Mg8In6Bi4Pd3Pt3 (space group Cm) / ML-DFT (r2SCAN) / solar energy absorption of an opaque layer: 37.9 %
Zn2TaIr5B2 (space group P4/mbm) / ML-DFT (r2SCAN) / solar energy absorption of an opaque layer: 48.4 %
Rh3NiGe4 (space group Pm) / ML-DFT (r2SCAN) / solar energy absorption of an opaque layer: 49.0 %
NiPd6Au5 (space group Immm) / ML-DFT (r2SCAN) / solar energy absorption of an opaque layer: 32.1 %